Estimates, from a fitted model

ML-estimated bulk modulus [gigapascals]
LiB6: 155
LaLiBi2: 46.6
Eu2MgSb2: 40.4
GdGaP2: 83
Cs0.83Fe1.52Mn0.2Se2: 22.8
Nb0.9Ta0.1C0.964: 306
TaGa6Os6: 250
Ca4Ag0.948Mg0.85Se0.15: 27.4